In<sub>6</sub>TeO<sub>12</sub> (space group R-3), In–Te antisite pair, charge: 0 by ML-DFT (r2SCAN) → energy cost of swapping two nearby atoms 3.1 eV
LaY<sub>2</sub>GaO<sub>6</sub> (space group P2<sub>1</sub>) by ML-hybrid DFT (HSE06) → predicted bandgap 5.7 eV
MnOs deposited on a-SiO<sub>2</sub> by ML-DFT (r2SCAN) (remark: a learned potential made the glass; this method failed a lab check) → eWF 4.4 eV
SrCaAsPO7 (space group P21) by ML-hybrid DFT (HSE06) → predicted bandgap 6.1 eV
Ni<sub>2</sub>CdO<sub>4</sub>(311) (space group Fd-3m) by ML-RPBE → S adsorption energy (RPBE) -0.3 eV
Mg<sub>3</sub>HgS<sub>4</sub> (space group Cmmm), N<sub>S</sub> by ML-r²SCAN with HSE06 band edges (remark: further charges may be stable) → charge-state transition level (0/-1) referenced to the VBM 0.3 eV
BaGaO(BO<sub>3</sub>) (space group Pccn), (010) facet by ML-DFT (r2SCAN) → surface energy per unit area 0.6 J/m2
glassy (GeO<sub>2</sub>)<sub>0.486</sub>(SiO<sub>2</sub>)<sub>0.358</sub>(B<sub>2</sub>O<sub>3</sub>)<sub>0.156</sub> by ML-r²SCAN+rVV10 (remark: a learned potential made the glass) → mass density 2.8 g/cm³
ZnAsF7 (space group Imma) by ML-DFT (r2SCAN) → m<sub>h</sub>* 2.7 m0
Pb(111)–WSi<sub>2</sub>N<sub>4</sub> monolayer interface by ML-r²SCAN+rVV10 → work per unit area to rigidly separate the interface 0.3 J/m2
hexagonal GaN(10-10) with a bcc W(110) overlayer by ML-r²SCAN+rVV10 with HSE06 band edges (remark: this method failed a lab check) → n-type barrier height 1.1 eV
MgZn<sub>4</sub>Ir<sub>5</sub> (space group P4/mmm) by ML-DFT (r2SCAN) → plasma frequency 7.4 eV
ZnNiSi(101) (space group Pnma) by ML-BEEF-vdW, on RPBE's structures → BEEF-vdW adsorption energy of OH -0.6 eV
non-crystalline Fe<sub>42</sub>Zr<sub>41</sub>Y<sub>17</sub> (at.%) by ML-DFT (r2SCAN) (remark: a learned potential made the glass) → mass density 6.4 g/cm³
Ti3Ir4Mg2 (space group I4/mmm) by ML-DFT (r2SCAN) → formation enthalpy -0.8 eV per atom
glassy (SnO<sub>2</sub>)<sub>0.693</sub>(Ta<sub>2</sub>O<sub>5</sub>)<sub>0.157</sub>(La<sub>2</sub>O<sub>3</sub>)<sub>0.078</sub>(Y<sub>2</sub>O<sub>3</sub>)<sub>0.072</sub> by ML-r²SCAN+rVV10 (remark: a learned potential made the glass) → mass density 6.8 g/cm³
Li<sub>2</sub>CuNiO<sub>4</sub> (space group C2/c), at 300 K by ML-r²SCAN+U → lattice thermal conductivity κ<sub>pure</sub> of isotopically pure material 11 W/(m·K)
NaZr<sub>2</sub>CH<sub>2</sub> (space group P-3m1) by ML-r²SCAN+rVV10 → B<sub>0</sub> 83 GPa
Ca<sub>6</sub>Sb<sub>2</sub>AsP (space group P2<sub>1</sub>/c), C<sub>Sb</sub> by ML-DD-RSH-CAM (remark: further charges may be stable) → charge-state transition level (0/-1) referenced to the VBM 1.2 eV
amorphous Si48Cu23Mg17Pt12 oxide by ML-DFT (r2SCAN) (remark: a learned potential made the glass) → low-frequency dielectric constant 7.3
TlGe<sub>7</sub>PRh<sub>8</sub>Se<sub>7</sub>(110) (space group C2/c) by an ML model of the study of adsorption in HSE06+D4 (starting from r²SCAN's structures) → E<sub>ads</sub> of CO (HSE06+D4) -1.7 eV
Au impurity in Ru at T = 650 K by ML-DFT (r2SCAN) → ΔG<sub>seg</sub> at grain boundaries -0.7 eV
Pt<sub>3</sub>N<sub>4</sub> (space group Fd-3m) by ML-hybrid DFT (HSE06) → formation enthalpy 0.3 eV per atom
CaMg<sub>5</sub>S<sub>6</sub> (space group C2/m) by ML-DFT (r2SCAN) → static dielectric constant κ 15